Estimated by a model fitted to DFT

Q: What does ML-HSE06 give for the V_O-Cu_i complex in monoclinic ZrO2 (P21/c) (remark: shallow levels aren't counted)?
A: The ε(0/-1) referenced to the valence band edge is 4.79 eV.

Q: What does ML-estimated HSE06 give for substitutional vanadium on the silicon site next to substitutional boron on the silicon site in 3C-silicon carbide?
A: The binding energy (positive if they attract) (Fermi level at the conduction band's bottom) is -0.19 eV.

Task: estimate the ML-predicted HSE06 result for Be on Ga's site next to interstitial Ni in hexagonal GaN.
Answer: binding energy (attraction positive) for Be_Ga(-1) + Ni_i(+2) → Be_Ga–Ni_i(+1) 2.08 eV

Task: estimate the ML-HSE06 result for Be replacing an Al atom paired with Te on the O site in α-Al2O3 (remark: shallow levels aren't counted).
Answer: transition level for +5/+3 relative to the VBM 0.33 eV

Task: estimate the ML-HSE06 result for the Li_Hf-V_O pair in monoclinic HfO2.
Answer: energy released by the reaction Li_Hf(-3) + v_O(0) → Li_Hf–v_O(-3) 0.22 eV

Task: estimate the ML-predicted HSE06 result for an yttrium atom occupying a silicon site beside boron on the silicon site in α-quartz SiO2 (P3221).
Answer: association energy for B_Si(-1) + Y_Si(0) → B_Si–Y_Si(-1) 1.46 eV

Task: estimate the ML-predicted HSE06 result for the W_Ga substitutional defect and a vacancy on the Ga sublattice side by side in β-Ga2O3.
Answer: fixed-charge binding energy for W_Ga(+1) + v_Ga(-3) → W_Ga–v_Ga(-2) 1.56 eV